This document contains no calculations or measurements, only machine-learned estimates of what each named method would give. Some random noise has been added.

For the bulk-to-interface segregation energy for an interface between YSb and Si(100) containing the beryllium-on-Si substitution (remark: an idealized interface), the estimated r2SCAN value is -1.6 eV.
Estimated HSE06 binding energy (positive if they attract) (between neutral defects) for interstitial Al next to interstitial Sc in ZnTe (F-43m): 0.6 eV.
For the minimum segregation energy (interface minus semiconductor interior, at the most favourable site) for tellurium on a host lattice site where PdGa meets Si(100) (remark: an idealized interface), the estimated r2SCAN value is -1.5 eV.
The estimated r2SCAN functional places the segregation energy for cobalt at an interstitial site at the interface of Si(100) with an overlayer of WGe2 (remark: an idealized interface) at -1.5 eV.
Estimated HSE06 pairing energy for neutral defects (energy cost of separating the pair) for a chlorine dopant on an oxygen site paired with a missing scandium atom in cubic Sc2O3: 5.84 eV.
Turning to a pair made of gallium substituting for germanium and sulfur substituting for silicon in zinc-blende SiGe (ordered arrangement of the alloy atoms), the estimated HSE06 binding energy (positive if they attract) (between neutral defects) amounts to 1.9 eV.
Estimated E_b (neutral defects, energy released on pairing) for vanadium replacing indium complexed with an interstitial tungsten atom in bixbyite In2O3 (estimated HSE06): 2.2 eV.
Based on estimated r2SCAN, the segregation energy (best interface site versus semiconductor bulk, negative values favour pile-up) for an interface between Mo3Ge and Si(111) containing phosphorus substituting for Si (remark: an idealized interface) is estimated at about -1.2 eV.
The estimated r²SCAN+rVV10 prediction for the interfacial work of separation of Cu(001) on litharge-structured SnO(001) with 1.0e15 titanium atoms per square centimetre trapped beneath the film (remark: this method failed a lab check: a work of adhesion's change between two substrates) is about 1.9 J m-2.
In the estimated r2SCAN description of TiO2(110) (rutile type) covered first with hydrogen at a dose of 3.9e14 cm^-2 and then with Rh(111) (remark: not checked against measurements), the interfacial work of separation is 0.8 J m-2.
Estimated interfacial dopant segregation energy for the a-Al0.9Mg0.1O1.45/SiGe(100) heterointerface hosting an extra chromium atom between lattice sites (remark: an idealized interface; a learned potential made the glass) (estimated r2SCAN): about 0.3 eV.
For interstitial tungsten at the interface between YSi and Ge(110) (remark: an idealized interface), we find the estimated r2SCAN segregation energy (dopant energy at the best interface site minus that inside the semiconductor) to be about -3.4 eV.
For aluminum at an interstitial site in the interfacial region of EuSi2/Si(110) (remark: an idealized interface), estimated r2SCAN gives the segregation energy (final minus initial energy as the dopant leaves the semiconductor interior for the best interface site) as about -2.8 eV.
Entry for the Hf(0001)/ZrO2(210) (polar orthorhombic hafnia type) interface with 6.9e14 atoms/cm² of fluorine (remark: not checked against measurements): estimated r2SCAN relaxed film-substrate work of separation = 1.1 J m-2.
Question: For Co on Si's site next to vanadium on Si's site in zinc-blende SiGe (F-43m, an ordered alloy), what is the pairing energy (isolated defects minus complex) for neutral pair from neutral constituents in estimated HSE06? Answer: 1.2 eV.
The entry for Pd(001) deposited over zirconium at an areal density of 4.9 nm^-2 on W-terminated CuAl2-structured W2B(001) (remark: not checked against measurements) records the estimated r2SCAN impurity-modified work of separation as 3.78 J m-2.
Method: estimated HSE06; property: pairing energy (energy released on pairing) for neutral pair from neutral constituents; structure: the Cr_Si–S_Si pair in Si-I; value: 2.46 eV.
According to estimated r2SCAN, the interfacial segregation energy for interstitial oxygen in the interfacial region of CaGe/Si(100) (remark: an idealized interface) equals -2.15 eV.
